To the reader: each result here is what a machine-learned model estimates the named functional would give, not a calculation or measurement. Some random noise has been added.

The estimated r²SCAN value of the interfacial segregation energy for boron at a site normally held by Si located at the silicon(111)/tungsten boundary (remark: an idealized interface) is about -0.4 eV.
Method: estimated r²SCAN; property: bulk-to-interface transfer energy (dopant energy at the best interface site minus that in the semiconductor); structure: the vanadium interstitial where gallium meets silicon(001) (remark: an idealized interface); value: about -1.68 eV.
For the binding energy (positive if they attract) (between neutral defects) for the Cr(Si)-Mn(Ge) associate in zinc-blende SiGe (F-43m, No. 216, ordered arrangement of the alloy atoms), the estimated HSE06 value is 1.8 eV.
If estimated r²SCAN is used for tin occupying one Ge site at the interface that germanium(111) forms with cobalt monosilicide (FeSi type) (remark: an idealized interface), the resulting segregation energy (best interface site versus semiconductor bulk, negative values favour pile-up) is -0.7 eV.
Question: For the vacancy-dopant cluster Sn2Se2V in silicon, what is the total binding energy (fully separated minus clustered, neutral charge states throughout) in estimated HSE06? Answer: about 7.1 eV.
This section concerns the platinum(111)/rutile-structured germanium dioxide (101) junction incorporating 0.31 ML of oxygen (remark: not checked against measurements), whose separation energy per unit area (after relaxation, impurity kept on the side that minimizes the energy) in estimated r²SCAN is 0.3 J m-2.
For the film-substrate work of separation (including relaxation, with the impurity remaining on the surface where it is more stable) of chromium(110) on nickel germanide (210) with 11.0 atoms of boron per square nanometre where the two meet (remark: not checked against measurements), estimated r²SCAN yields about 2.4 J m-2.
In the case of copper(111) on tin dioxide (101) with 1.4e15 atoms/cm² of manganese where the two meet (remark: not checked against measurements), the relaxed work of separation from estimated r²SCAN is 2.88 J m-2.
For the hafnium interstitial at the plane of contact between zirconium monogermanide and silicon(001) (remark: an idealized interface), estimated r²SCAN gives the segregation energy as -3.4 eV.
The estimated HSE06 number for the binding energy for neutral pair from neutral constituents (energy cost of separating the pair) of Ba on the Cd site complexed with O on the Te site (Ba_Cd–O_Te) in zinc-blende cadmium(II) telluride is 1.1 eV.
Estimated r²SCAN relaxed work of separation (cost per unit area of detaching the film, with the impurity on the more favourable face) for rhodium(111) on lanthanum aluminate (10-14) with nitrogen at 9.1 atoms per nm² between them (remark: not checked against measurements): about 0.4 J m-2.
